AlHoB2 (P21/c, monoclinic) by ML-DFT-r2SCAN → rms Fermi velocity 4.5 ×10⁵ m/s
Au3Sr2B (Imm2, orthorhombic) by ML-DFT-r2SCAN → rms Fermi velocity 5.4 ×10⁵ m/s